# ML estimates for possibly hypothetical materials (not simulated directly)

When Cs2OBr4 (I4/mmm) is calculated with ML-r2SCAN+rVV10, the F_vib(600 K) is -254 meV atom⁻¹.
We ran ML-r2SCAN on Bi2EuO8Ru (P2/m, #10) and found that its F_vib(600 K) is -82 meV atom⁻¹.
When yttrium(III) iodide (YI3) (Cmcm, #63) is calculated with ML-r2SCAN+rVV10, the F_vib(600 K) is -252 meV atom⁻¹.
We ran ML-r2SCAN on Mg9Si2 (Pa-3, #205) and found that its F_vib(600 K) is -127 meV atom⁻¹.
We ran ML-r2SCAN on AsCuLuO5 (P-42m, #111) and found that its F_vib(600 K) is -54 meV atom⁻¹.
We ran ML-r2SCAN+rVV10 on K2Sb7Se14TeZn7 (C2/c, #15) and found that its F_vib(600 K) is -211 meV atom⁻¹.
When AgCdF6Rh (P-31c, #163) is calculated with ML-r2SCAN, the F_vib(600 K) is -118 meV atom⁻¹.
We ran ML-r2SCAN on FeO7Sb3 (P21, #4) and found that its F_vib(600 K) is -59 meV atom⁻¹.
We ran ML-r2SCAN on Sr15N7Cl9 (R-3m) and found that its F_vib(600 K) is -152 meV atom⁻¹.
We ran ML-r2SCAN on O6PbS2 (I4mm, #107) and found that its F_vib(600 K) is -54 meV atom⁻¹.
We ran ML-r2SCAN on C14H14Cl4O (P-1) and found that its F_vib(600 K) is 127 meV atom⁻¹.
We ran ML-r2SCAN+U on AgFeO8S2 (C2/m, #12) and found that its F_vib(600 K) is -28 meV atom⁻¹.